At the ML-DFT-r2SCAN level, amorphous 73.4TiO₂·26.6Y₂O₃ (remark: a learned potential made the glass) shows a static dielectric constant ε0 of 24.6. At the ML-DFT-r2SCAN level, amorphous Si69Ti13La11Zr7 oxide (remark: a learned potential made the glass) shows a static dielectric constant ε0 of 7.5. According to ML-DFT-r2SCAN, amorphous Si76B24 oxynitride with 44% N (remark: a learned potential made the glass) has a static dielectric constant ε0 of 5.30. At the ML-DFT-r2SCAN level, amorphous 77.4Al₂O₃·11.3Ta₂O₅·11.3SrO (remark: a learned potential made the glass) shows a static dielectric constant ε0 of 10.0. At the ML-DFT-r2SCAN level, amorphous 71.4Al₂O₃·19B₂O₃·9.5SiO₂ (remark: a learned potential made the glass) shows a static dielectric constant ε0 of 7.28. According to ML-DFT-r2SCAN, amorphous Sb₄₈P₂₁Te₃₁ (remark: a learned potential made the glass) has a static dielectric constant ε0 of 41.8. According to ML-DFT-r2SCAN, amorphous 55Ta₂O₅·35.7TiO₂·9.3ZrO₂ (remark: a learned potential made the glass) has a static dielectric constant ε0 of 21.2. According to ML-DFT-r2SCAN, amorphous 75.7HfO₂·16.2ZrO₂·8.1Al₂O₃ (remark: a learned potential made the glass) has a static dielectric constant ε0 of 18.5. According to ML-DFT-r2SCAN, amorphous Ge₃₄Te₃₅S₃₁ (remark: a learned potential made the glass) has a static dielectric constant ε0 of 15.3. According to ML-DFT-r2SCAN, amorphous Al70La21Sc9 oxide (remark: a learned potential made the glass) has a static dielectric constant ε0 of 13.1. At the ML-DFT-r2SCAN level, amorphous Si₀.₉B₀.₁O₀.₃₇N₁.₀₅₃ (remark: a learned potential made the glass) shows a static dielectric constant ε0 of 7.19. According to ML-DFT-r2SCAN, amorphous Ge₂₀P₂₈Te₂₂Se₃₀ (remark: a learned potential made the glass) has a static dielectric constant ε0 of 14.9. At the ML-DFT-r2SCAN level, amorphous Lu49Ni47Ca4 oxynitride with 95% N (remark: a learned potential made the glass) shows a static dielectric constant ε0 of 18.3. According to ML-DFT-r2SCAN, melt-quenched amorphous Si24.5Al7.8Ca4.8O57.9N5 (remark: a learned potential made the glass) has a static dielectric constant ε0 of 6.08. According to ML-DFT-r2SCAN, amorphous Y₂₀Te₆₉S₁₁ (remark: a learned potential made the glass) has a static dielectric constant ε0 of 28.1. At the ML-DFT-r2SCAN level, amorphous 65ZrO₂·35BaO (remark: a learned potential made the glass) shows a static dielectric constant ε0 of 18.7.